# Surrogate-model predictions for real and hypothetical materials (not first-principles results)

When MgS2O7 (Pa-3, No. 205) is calculated with ML-r2SCAN and r2SCAN+rVV10, the static relative permittivity is 4.61.

When BaZr15O31 (P1, No. 1) is calculated with ML-r²SCAN, the electron effective mass m* is 6.3 m₀.